At the ML-r²SCAN shifted to the HSE06 gap level, Na2CeBiS4 (space group P2/m) shows a n(589 nm) of 2.4.
According to ML-r²SCAN+U shifted to the HSE06 gap, Mn2PdO6 (space group C2/m) has a n(589 nm) of 2.8.
According to ML-r²SCAN shifted to the HSE06 gap, Ra4LiZrSn3Ir (space group I222) has a n(589 nm) of 3.7.
At the ML-r²SCAN shifted to the HSE06 gap level, FrGa(SeO4)2 (space group P-3) shows a n(589 nm) of 1.7.
According to ML-r²SCAN shifted to the HSE06 gap, Ge2SnS6 (space group Ibam) has a n(589 nm) of 2.4.
At the ML-r²SCAN shifted to the HSE06 gap level, Cs2RbEuCl6 (space group Fm-3m) shows a n(589 nm) of 1.6.
At the ML-r²SCAN+rVV10 shifted to the HSE06 gap level, RbHoP2O7 (space group P21/c) shows a n(589 nm) of 1.6.
According to ML-r²SCAN+U shifted to the HSE06 gap, Sr2Co22O33 (space group P1) has a n(589 nm) of 2.7.
According to ML-r²SCAN shifted to the HSE06 gap, Mg2ZnO3 (space group Cmc2_1) has a n(589 nm) of 1.7.
At the ML-r²SCAN shifted to the HSE06 gap level, Mg6HfS8 (space group Fm-3m) shows a n(589 nm) of 2.4.
According to ML-r²SCAN shifted to the HSE06 gap, Ge2OF2 (space group P4_2/nmc) has a n(589 nm) of 2.0.
According to ML-r²SCAN shifted to the HSE06 gap with spin–orbit coupling, C12H12BiCl3N2 (space group P-1) has a n(589 nm) of 1.9.
According to ML-r²SCAN shifted to the HSE06 gap, CaSiN2 (space group Cmce) has a n(589 nm) of 2.1.
According to ML-r²SCAN shifted to the HSE06 gap, SrAuYS3 (space group P2_1/c) has a n(589 nm) of 2.8.
At the ML-r²SCAN+U shifted to the HSE06 gap level, FeRhSO6 (space group P4_2nm) shows a n(589 nm) of 2.7.
According to ML-r²SCAN+rVV10 shifted to the HSE06 gap, MgMnIn14Se23 (space group Imm2) has a n(589 nm) of 2.9.
At the ML-r²SCAN+rVV10 shifted to the HSE06 gap level, C10H20ScO12 (space group P-1) shows a n(589 nm) of 1.7.
According to ML-r²SCAN+rVV10 shifted to the HSE06 gap, KGdSe2 (space group R-3m) has a n(589 nm) of 2.5.
At the ML-r²SCAN+rVV10 shifted to the HSE06 gap level, TlTaO3 (space group P3) shows a n(589 nm) of 2.3.
At the ML-r²SCAN shifted to the HSE06 gap level, K2SrTh2Mo6S24 (space group P-1) shows a n(589 nm) of 3.0.
At the ML-r²SCAN+rVV10 shifted to the HSE06 gap level, CaIrBr6 (space group C2/m) shows a n(589 nm) of 2.0.
According to ML-r²SCAN+U shifted to the HSE06 gap, Li2FeBr4 (space group Cmmm) has a n(589 nm) of 1.9.
According to ML-r²SCAN+rVV10 shifted to the HSE06 gap, KMnTlCl4 (space group I4/mmm) has a n(589 nm) of 1.8.
According to ML-r²SCAN shifted to the HSE06 gap, Zn2AlPN4 (space group Pmn21) has a n(589 nm) of 2.1.
At the ML-r²SCAN shifted to the HSE06 gap level, HgSb2 (space group C2) shows a n(589 nm) of 5.4.
At the ML-r²SCAN+rVV10 shifted to the HSE06 gap level, C10H12Mn2N2O10 (space group P21/c) shows a n(589 nm) of 1.7.
At the ML-r²SCAN shifted to the HSE06 gap level, Zr2Pt2SnSb (space group I-42d) shows a n(589 nm) of 5.2.
At the ML-r²SCAN shifted to the HSE06 gap level, ordered Mg2Sn0.5Si0.5 (space group P4/mmm) shows a n(589 nm) of 5.0.
According to ML-r²SCAN shifted to the HSE06 gap, Li2ScO2F (space group Pmmn) has a n(589 nm) of 1.8.
At the ML-r²SCAN shifted to the HSE06 gap with spin–orbit coupling level, BiAlS3 (space group Ama2) shows a n(589 nm) of 3.1.
At the ML-r²SCAN+rVV10 shifted to the HSE06 gap level, C9H13Cl3N2Sc (space group P-1) shows a n(589 nm) of 1.8.
At the ML-r²SCAN+U shifted to the HSE06 gap level, Ba8W7O22 (space group C2/m) shows a n(589 nm) of 2.5.